cubic La3Cu3Bi4 [I-43d], bismuth interstitial by ML-HSE06 (remark: further charges may be stable) => trap level Et − Ev (+/0) 0.54 eV